trigonal H₁₂Ir₂Sr₃ [P-3m1] was studied in ML-r2SCAN + spin-orbit coupling, where its conduction spin splitting coefficient α equals 0.0000 eV Å.
orthorhombic AgAsMg₆ [Fmmm] was studied in ML-r2SCAN, where its lowest plasma frequency equals 4.43 eV.
monoclinic CaEr₂Mg₅Se₅Te₄ [P2₁] was studied in ML-r2SCAN+rVV10, where its volume equals 29.4 Å³/atom.
FePd3Si2 [Pmn21] was studied in ML-r2SCAN, where its sunlight absorbed by an opaque piece equals 45.0 %.
Within ML-r2SCAN, monoclinic Be₄GeV₇ [Pm] is found to have a volume of 11.7 Å³/atom.
Within ML-r2SCAN, hexagonal Ga₃SZr₂ [P6₃/mmc] is found to have a lowest plasmon of 17.4 eV.
Within ML-r2SCAN, Ta5Fe6Cu [Immm] is found to have a wavelength (dip in reflectance) of 492 nm.
Within ML-r2SCAN, orthorhombic Ga₃Sc₄Zn [Amm2] is found to have an interband ε2 (1 eV) of 28.8.